| formula | space group | case | method | remark | result |
|---|---|---|---|---|---|
| bilayer FeOBr | - | - | ML-r2SCAN+rVV10 | this method failed a lab check | W_sep 0.23 J/m^2 |
| GaMnGd3S7 | P63 | manganese-site vacancy (VMn), in the growth environment that most promotes this defect | ML-r2SCAN+rVV10 with HSE06 band edges | further charges may be stable | midgap formation energy 0.3 eV |
| BiY3Na4S8 | R-3m | - | ML-r2SCAN | - | m_e* 0.7 m_e |
| a-Zr-Hf-O-N (cation ratio Zr:Hf = 89:11, N/(N+O) = 0.23) | - | - | ML-r2SCAN+rVV10 | a learned potential made the glass | elastic modulus (E) 149 GPa |
| Rh(100)–1L SnSe interface | - | - | ML-r2SCAN+rVV10 with HSE06 band edges | this method failed a lab check | n-SBH 0.4 eV |
| junction between In0.625Ga0.375As and InAs grown on InP(001) | - | - | ML-HSE06 + SOC | this method failed a lab check | valence band offset of In0.625Ga0.375As with respect to InAs -0.1 eV |
| Cu(111)/TiC(001) interface | - | - | ML-r2SCAN+rVV10 | this method failed a lab check | ideal work of separation 2.5 J/m^2 |
| PtNiCo14 | Amm2 | - | ML-PBEsol | - | incompressibility 237 GPa |
| CuZn(110)/CaO(001) interface | - | - | ML-r2SCAN+rVV10 with HSE06 band edges | - | n-SBH 2.9 eV |
| AgTiPa2NaGeO10 | C2/c | - | ML-r2SCANh | - | optical dielectric constant 4.2 |
| NbCsBr6 | Fm-3m | - | ML-r2SCAN+rVV10 | - | m_e* 2.0 m_e |
| carbon in nickel at 450 K | - | - | ML-r2SCAN | - | grain-boundary segregation free energy ΔG_seg -0.8 eV |
| Cmcm TiSi2(010) on Immm RbO(001) | - | - | ML-r2SCAN+rVV10 with HSE06 band edges | this method failed a lab check | n-SBH 2.7 eV |
| LaBa2TeO6 | P-1 | (021) surface plane | ML-r2SCAN | - | r2SCAN E_ad(CO) -0.9 eV |
| Sc4CoCu2In | R-3m | - | ML-r2SCAN | - | enthalpy of formation -0.3 eV/atom |
| W | Im-3m | Hf at infinite dilution | ML-r2SCAN | - | enthalpy of solution from the pure element -0.2 eV |